# ML estimates (not simulated directly)

With ML-r²SCAN+rVV10 with HSE06 band edges, we obtain for the Fe(110)/Sr-terminated SrHfO3(101) (orthorhombic perovskite structure) interface an n-SBH of 1.97 eV.
Calculations on the Au(111)/SnO(001) (litharge structure) interface with ML-r²SCAN+rVV10 with HSE06 band edges yield an n-SBH of -0.30 eV.
With ML-r²SCAN+rVV10 with HSE06 band edges, we obtain for the Au(111)/MoO3(100) (molybdite structure) interface an n-SBH of 0.41 eV.
With ML-r²SCAN+rVV10 with HSE06 band edges, we obtain for the Ag(001)/BeO(10−10) (wurtzite structure) interface an n-SBH of 5.08 eV.
With ML-r²SCAN+rVV10 with HSE06 band edges, we obtain for the Ag(001)/MgF2(101) (rutile structure) interface an n-SBH of 2.90 eV.
With ML-r²SCAN+rVV10 with HSE06 band edges, we obtain for NiAl(110) on TiO2(101) (rutile structure) an n-SBH of 0.39 eV.
With ML-r²SCAN+rVV10 with HSE06 band edges, we obtain for the Ir(111)/YTaO4(−111) (M′-fergusonite structure) interface an n-SBH of 2.41 eV.
With ML-r²SCAN+rVV10 with HSE06 band edges, we obtain for the Ti(0001)/BeO(10−10) (wurtzite structure) interface an n-SBH of 4.59 eV.
With ML-r²SCAN+rVV10 with HSE06 band edges, we obtain for the Tl(0001)/InTaO4(010) (wolframite structure) interface an n-SBH of 1.91 eV.
With ML-r²SCAN+rVV10 with HSE06 band edges, we obtain for the Ni(111)/SiC(10−10) (4H structure) interface an n-SBH of 1.76 eV.
Calculations on the Cd(0001)/LiTaO3(11−20) (lithium niobate structure) interface with ML-r²SCAN+rVV10 with HSE06 band edges yield an n-SBH of 0.77 eV.
With ML-r²SCAN+rVV10 with HSE06 band edges, we obtain for the V(110)/SnO2(100) (rutile structure) interface an n-SBH of -0.48 eV.